# Values estimated by a neural network for possibly hypothetical materials

compound & space group & case & method & remark & result \\
\hline
TiTlLi2CsO4 & P2_1 & - & ML-r²SCAN & - & static relative permittivity 12 \\
Fe6Mg5 & Cmmm & - & ML-r²SCAN & - & rigidity modulus 37 GPa \\
Chevrel-phase Mo6NiTe8 & P-1 & - & ML-r²SCAN & - & formation energy -0.3 eV per atom \\
orthorhombic yttrium orthoaluminate & - & interstitial H & an ML model of the study of a defect (r2SCAN, against HSE06's band edges) & further charges may be stable & defect formation energy E_f (EF at midgap, most favorable chemical potentials) 2.4 eV \\
CaGa4S7 & Pmn21 & - & ML-r2SCAN+rVV10 & - & direction-averaged phonon thermal conductivity of the isotopically pure crystal at 300 K from the Boltzmann transport equation with r2SCAN 1.2 W/mK \\
In0.25Ga0.75As/AlAs0.5625P0.4375 on Al0.25Ga0.75As(001) & - & - & ML-HSE06 + spin-orbit coupling & this method failed a lab check & conduction band step from In0.25Ga0.75As to AlAs0.5625P0.4375 0.1 eV \\
La5Si3 on top of H-terminated diamond(111) & - & - & ML-r²SCAN & - & areal energy density of the interface -0.1 J m-2 \\
MgGa2O4(001) covered by Pt3Sn(111) & - & - & ML-r2SCAN+rVV10 with HSE06 band edges & - & ΦBn 2.0 eV \\
glassy Al0.51P0.2Sc0.2Te0.09O1.745 & - & - & ML-r2SCAN+rVV10 & a learned potential made the glass & gravimetric density 3.4 g/cm^3 \\
OsGd4N & P-6m2 & (0001) surface plane & ML-r²SCAN & - & work function Φ 3.2 eV \\
VNbCl2O3 & Pm & - & ML-r2SCAN+rVV10 & - & effective mass of electrons 3 m_e \\
glassy Ta0.49Al0.26Ge0.25O2.115 & - & - & ML-r2SCAN+rVV10 & a learned potential made the glass & gravimetric density 5.8 g/cm^3 \\
AlIn3N4 & Cm & substitutional Mg impurity at the In site & ML-HSE & further charges may be stable & acceptor ionization energy (0/−1) 0.1 eV \\
RuMg3Y10 & Pbcn & - & ML-r²SCAN & - & estimated bandgap 0.0 eV \\
orthorhombic SrSn(010)/tetragonal ZnSiAs2(100) & - & - & ML-r2SCAN+rVV10 with HSE06 band edges & this method failed a lab check & ΦBn 1.0 eV \\
MgCa2Sr6 & P4_2/mnm & (001) surface plane & ML-r²SCAN & - & specific surface energy 0.4 J m-2 \\
Mg3RuO5 & P4/ncc & Ru and Mg on each other's sites, charge: 0 & ML-r²SCAN & - & formation energy of a close antisite pair 1.1 eV \\
MnCd3Mg8O12 & P2_1/c & (100) surface plane & ML-r2SCAN+rVV10 & - & specific surface energy 1.0 J m-2 \\
Rh9PdCrTi & R3m & - & ML-r²SCAN & - & plasma energy 4.5 eV \\
Cu2ZrPd & Fm-3m & Cu migration by the interstitial mechanism, path: the easiest & ML-r2SCAN on a learned potential's paths & - & migration barrier 0.1 eV \\
CrB on diamond(111) & - & - & ML-r²SCAN & - & areal energy density of the interface 4.3 J m-2 \\
MoB2 (molybdenum diboride) & R-3m & interstitial B diffusion, path: the easiest & ML-r2SCAN on a learned potential's paths & - & migration barrier 1.5 eV \\
Ho5Ca8Ge5Te4 & P1 & - & ML-r2SCAN+rVV10 & - & rigidity modulus 36 GPa \\
Fe(110) on CuAlO2(01−12) (delafossite structure) & - & - & ML-r2SCAN+rVV10 & this method failed a lab check & separation work 1.8 J m-2 \\
glassy Fe0.4Ga0.08B0.52 & - & - & ML-r²SCAN & a learned potential made the glass & gravimetric density 6.4 g/cm^3 \\
MoGdO4Cl & P-1 & at a temperature of 300 K & ML-r²SCAN & - & isotopically pure lattice thermal conductivity 1.5 W/mK \\
amorphous Ge21Si6S40Se33 & - & - & ML-r2SCAN+D3 & a learned potential made the glass & estimated electronic band gap ignoring tail states 2.1 eV \\
Fm-3m YH2(111) on P-6m2 InSe(0001) & - & - & ML-r2SCAN+rVV10 with HSE06 band edges & this method failed a lab check & ΦBn 0.2 eV \\
Cu3Mg2O5 & Cmmm & - & ML-r²SCAN & - & mean linear CTE at 300 K 11 ×10⁻⁶ K⁻¹ \\
GaTa3N6 & Cm & - & ML-r²SCAN & - & K0 218 GPa \\
Ga13Se3 & Fd-3m & - & ML-r²SCAN & - & resistivity ρ at 300 K 71 uOhm cm \\
ThAlSbO6 & I-4 & - & ML-r²SCAN & - & rigidity modulus 77 GPa \\